Estimated by a model fitted to DFT

ML-estimated HSE06 run on InGaZnO4, Al on interstitial sites with charge +1, ordered crystalline finished: diffusion barrier = 1.23 eV
ML-r2SCAN run on W, B_W–V_W complex, bcc finished: activation energy for migration = 1.82 eV
estimated r2SCAN run on InGaAs2 [P-4m2], migration of interstitial Ni, ordered zinc-blende, charge +2 finished: kinetic barrier to long-range diffusion = 0.59 eV
ML-predicted HSE run on Cu2O [Pn-3m], vanadium migration by the interstitial mechanism, cuprite, charge +2 finished: migration barrier = 0.89 eV
ML-predicted HSE06 run on C [Fd-3m], La migration by the vacancy mechanism, diamond-cubic, on C's site, paired with a vacancy of C, charge -1 finished: long-range migration barrier = 9.48 eV
ML-HSE06 run on HfSiO4 [I41/amd], Ar(i) [-2], zircon-type finished: long-range migration barrier = 0.63 eV
estimated r2SCAN run on YOF, Sb(i) in charge state +5, rhombohedral finished: rate-limiting migration barrier = 2.67 eV
ML-predicted HSE06 run on GaAs [F-43m], migration of interstitial O, zinc-blende, charge -2 finished: energy barrier for diffusion (excluding formation) = 1.77 eV
ML-estimated r2SCAN run on ZrO2, W(i) with charge +2, tetragonal finished: rate-limiting migration barrier = 2.19 eV
surrogate r2SCAN run on HfZrO4 [Pc], migration of interstitial Si, ordered ferroelectric, charge -2 finished: migration barrier = 0.92 eV
ML-HSE06 run on WS2 [P63/mmc], -1 state of Cl(i), bulk 2H finished: migration barrier = 0.99 eV
estimated HSE06 run on SnO2, mobile interstitial N in the -1 charge state, rutile finished: hopping barrier for long-range diffusion = 1.68 eV
estimated r2SCAN run on CdTe [F-43m], Si migration by the interstitial mechanism, zinc-blende, charge +1 finished: migration energy = 0.57 eV
ML-predicted r2SCAN run on Al2O3 [C2/m], -2 state of vacancy-mediated S_O (V_O partner), θ-phase finished: rate-limiting migration barrier = 4.63 eV
estimated HSE06 run on GeO2 [P3121], cobalt migration by the interstitial mechanism, α-quartz, charge +1 finished: migration barrier = 0.31 eV
surrogate r2SCAN run on GaP, C_P + V_P complex, q = +2, zinc-blende finished: diffusion barrier = 2.43 eV